Please note that all values here are machine-learned estimates of the indicated method's results, not actual calculations or measurements. Some random noise has been added.

ML-predicted DFT-HSE06 predicts the binding energy (positive if they attract) (between neutral defects) for a complex of an interstitial F atom and an interstitial Hf atom in zircon-type ZrSiO4 to be 5.9 eV.
ML-predicted DFT-HSE06 predicts the pairing energy for neutral defects (positive means attraction) for substitutional ruthenium on the titanium site adjacent to zinc in an interstitial position in rutile (TiO₂) to be 2.7 eV.
The predicted binding energy (positive if they attract) (between neutral defects) for P on C's site next to interstitial W in 4H-SiC (P63mc), using ML-predicted DFT-HSE06, is 1.33 eV.
For a system consisting of a fluorine dopant on an oxygen site neighboring a zinc dopant on a copper site in cuprite Cu2O, the ML-predicted DFT-HSE06 binding energy (positive if they attract) (between neutral defects) is 2.01 eV.
Using ML-predicted DFT-HSE06, we find that the binding energy (positive if they attract) (between neutral defects) for the Sb–Ti complex (Sb_In–Ti_In) in indium monophosphide (InP) is 0.35 eV.
Within ML-predicted DFT-HSE06, the E_bind (neutral defects, positive = bound) for Bi on O's site next to N on O's site in monoclinic ZrO2 (P21/c) comes to about 1.5 eV.
If you need the binding energy (drop in energy from two distant neutral defects to one neutral pair) for a defect pair in 1L-MoSe2 with the Cr-on-Mo substitution next to one Ag atom adsorbed on the sheet, ML-predicted DFT-HSE06 gives 1.4 eV.
For the Eb (isolated defects minus complex) for neutral defects of the Ge-Al pair (Ge_Hf–Al_i) in ordered Hf0.5Zr0.5O2 (Pc, alloy in an ordered configuration), ML-predicted DFT-HSE06 yields 2.3 eV.
ML-predicted DFT-HSE06 puts the pair binding energy (neutral pair from neutral constituents, positive means attraction) for a defect pair of interstitial Ru and a substitutional Mn atom in cubic diamond (C) at 5.02 eV.
Going by ML-predicted DFT-HSE06, the binding energy of the complex (neutral pair from neutral constituents, positive = bound) for interstitial Na next to interstitial Ta in alpha-SnO (P4/nmm) should be 0.26 eV.
For a system consisting of the As(O)-Li(Sn) associate in rutile SnO₂ (P4₂/mnm, tetragonal), the ML-predicted DFT-HSE06 binding energy of the complex (isolated defects minus complex) for neutral pair from neutral constituents is 7.1 eV.
The ML-predicted DFT-HSE06 data give the binding energy E<sub>b</sub> (positive means attraction) for neutral defects for In<sub>B</sub>-Mo<sub>i</sub> in cubic boron arsenide (F-43m, no. 216) as 0.7 eV.
For the pair dissociation energy (energy needed to split the neutral pair into isolated neutral defects) for Nb substituting for Te in the first coordination shell of substitutional Ta on the Te site in 1L-MoTe2, the ML-predicted DFT-HSE06 value is 0.7 eV.
The ML-predicted DFT-HSE06 result for the binding energy for neutral defects (energy cost of separating the pair) of the Au_Zn-O_i complex in cubic ZnTe (F-43m) is 0.6 eV.
As for Sc on Cd's site next to interstitial Mn in zinc-blende CdTe (F-43m), the association energy (positive if bound) for neutral defects with ML-predicted DFT-HSE06 comes out at 0.9 eV.
The short answer is that the ML-predicted DFT-HSE06 binding energy (positive if they attract) (between neutral defects) for the titanium interstitial adjacent to tellurium substituting for nitrogen in beta-Si3N4 is about -0.17 eV.
